Machine-learning estimates, not calculations

baddeleyite-type hafnia, Y–Mn complex (Y(Hf)–Mn(i)) by ML-predicted HSE06 (remark: shallow levels aren't counted) => (-2/-1) thermodynamic transition level above the valence band edge 4.66 eV